Neural-network predictions for known or invented materials (not first-principles results)

[ML-r2SCAN] Rb6Zn2O5 (space group C2/m): ε_elec from r2SCAN = 3.12
[ML-r2SCAN] GaOCl (space group P213, no. 198): ε_elec from r2SCAN = 3.09